# Values estimated by a neural network

Calculations on Rh₂NiSiO₆ (P1) with ML-r2SCAN+U yield an elastic constant C33 of 347 GPa.
Calculations on CaSr2As2 (P-3m1) with ML-r2SCAN yield a polaron effective mass mp* (holes) of 0.67 m_0.
With ML-DD-r2SCANH with spin-orbit coupling, we obtain for LiGe₃P₃ (Pmc2₁) a smallest vertical gap relative to the band gap Eg, both from DD-r2SCANH of 0.251 eV.
With ML-r2SCAN+rVV10, we obtain for the palladium (111)/CuAl2-type ditantalum silicide (101) interface (remark: this method failed a lab check) a work of adhesion (lesser of the work of separation and twice the metal surface energy) of 3.65 J m-2.
Calculations on SnMgAg₂S₄ (I-42m) with ML-r2SCAN+rVV10 and r2SCAN yield a highest longitudinal piezoelectric constant e of 0.35 C/m2.
With ML-r2SCAN, we obtain for Sn₄RuRh (I4₁/amd) a predicted electronic band gap Eg with SOC included of 0.00 eV.
With ML-r2SCAN+U, we obtain for PtCeRa₂O₆ (P-3m1) (at 300 K) a heat-capacity-weighted relative anharmonic linewidth (% of phonon frequency) of 2.19.
With ML-r2SCAN+rVV10, we obtain for Sc₂RbCs₃Te₇ (Pnma) a cohesive energy (E_coh) of 3.48 eV atom⁻¹.
With ML-r2SCAN, we obtain for CoSn₂F₆ (P-62m) a vibrational free energy F_vib at T = 1000 K of -355 meV/atom.
Calculations on AlAgO₂ (I4₁md) (at 300 K) with ML-r2SCAN yield a phonon frequency at which cumulative κ_lat reaches 50% of the total of 81.5 cm^-1.
With ML-r2SCAN+U, we obtain for Zr₃BeTa₂O₈ (P-1) an average phonon frequency of 370 cm^-1.
Calculations on Zn₅CuY₃ (P-62m) with ML-r2SCAN yield a smallest principal plasma frequency of 3.28 eV.